Machine-learning estimates for known or invented materials (not first-principles results)

Calculations on Fr2AuCl5 in No. 107 with ML-r2SCAN+rVV10 yield an effective electron mass in the c direction of 4.9 m_0.

With ML-HSE06, we obtain for O-site N (N_O) in CaAu2O4 in No. 88 (remark: further charges may be stable) a donor ionization energy (1+/0) of 2.84 eV.

Calculations on La2Ni3PtSn4 in No. 115 with ML-r2SCAN yield a reflectance (λ = 633 nm) of 49.4 %.

With ML-r2SCAN, we obtain for Mg5Pt4Au in No. 123 a mean sound velocity vm of 2.47 km/s.

Calculations on C13H12N2O5 in No. 2 with ML-r2SCAN yield a lattice contribution to the permittivity ε_latt of 1.26.

Calculations on a Mo (110)/NbC (110) (rock salt type) stack with ML-r2SCAN+rVV10 yield an equilibrium interface separation deq of 1.81 Å.

Calculations on Ge3SP4 in No. 47 with ML-r2SCAN yield an elastic tensor component C44 of 24.6 GPa.

With ML-r2SCAN, we obtain for Rh3GaRu4 in No. 193 a small-sphere absorption in water over the 700–1350 nm range of 2.01 μm²/μm³.

Calculations on Ca3Au2Cu in No. 123 with ML-r2SCAN yield an ε2^inter(1.25 eV) of 3.74.

Calculations on Sr2Rh4GaAs3 in No. 115 with ML-r2SCAN yield a ρ·λ of 17.9 ×10⁻¹⁶ Ω m².

With ML-r2SCAN with spin–orbit coupling, we obtain for Sn2RuH4 in No. 63 a SOC-induced conduction-band spin splitting of 0.0 meV.

Calculations on Ba4SeS3 in Pmn21 with ML-r2SCAN+rVV10 and r2SCAN yield a highest figure of merit for piezoelectric energy harvesting of 0.17 GPa.

Calculations on MgRhAgGa in No. 216 with ML-r2SCAN yield a mean sound velocity vm of 2.19 km/s.

Calculations on VC2O7 in No. 14 with ML-r2SCAN+U+rVV10 yield an estimated lowest direct bandgap of 1.32 eV.

With ML-r2SCAN+rVV10 with HSE06 band edges, we obtain for tetragonal CuAu (110)/tetragonal PbBrF (001) (remark: this method failed a lab check) a hole injection barrier of 2.97 eV.

With ML-r2SCAN+rVV10 shifted to the HSE06 gap, we obtain for CaThTlOsBr12 in No. 51 an Abbe no. of 8.2.

Calculations on KPrMo2O8 in No. 60 with ML-r2SCAN shifted to the HSE06 gap yield an Abbe no. of 30.7.

Calculations on LaIrNbO6 in No. 5 with ML-r2SCAN yield an electronic part of the polarisability (αel) of 18.3 Å³ per formula unit.

Calculations on TiTe3O8 in No. 206 (temp. 300 K) with ML-r2SCAN yield a median speed of heat-carrying phonons of 1.93 km/s.

Calculations on Si30Ni2Pd3 in No. 123 with ML-r2SCAN yield a visible light transmittance of a 10 nm film of 22.3 %.

With ML-r2SCAN, we obtain for Sr3Ge2Ag3 in No. 47 an electronic density of states N(EF) with SO coupling of 0.396 per eV per atom.

Calculations on Cs3AsS3 in P213 with ML-r2SCAN yield a square of the maximum thickness-mode electromechanical coupling factor of 0.10 %.

Calculations on KHCl2 in I4/mcm with ML-r2SCAN+rVV10 yield an effective mass of conduction electrons within the a–b plane of 0.45 m_0.

With ML-r2SCAN, we obtain for Mn3CoS6 in No. 129 a vibrational free energy at 298 K of 1 meV/atom.

With ML-r2SCAN, we obtain for K2ZnCr3Fe6Te10 in Pmm2 an energy of cohesion of 3.24 eV per atom.

Calculations on TaInZn5 in P4/mmm with ML-r2SCAN yield a lowest plasmon energy of 13.7 eV.

With ML-r2SCAN shifted to the HSE06 gap, we obtain for Ba2ScO3Cl in No. 129 a direct absorption onset at α = 1 μm⁻¹ of 5.70 eV.

With ML-r2SCAN, we obtain for Y2Pd3ZrGe4 in No. 97 a visible light transmittance of a 10 nm film of 27.9 %.

Calculations on Ca2SnSb5 in No. 65 with ML-r2SCAN+rVV10 yield a hyperbolic spectral bandwidth Δ(ħω) of 0.000 eV.

Calculations on BaAgTaS4 in P21/m with ML-r2SCAN+rVV10 yield a transverse sound velocity of 1.52 km/s.

Calculations on Rb4ZnP2 in R-3m with ML-r2SCAN+rVV10 yield a zero-point vibrational energy of 21.1 meV/atom.

Calculations on Sr3Y21Ga24Co8Ge16 in No. 59 with ML-r2SCAN yield a ħω_p,min of 0.90 eV.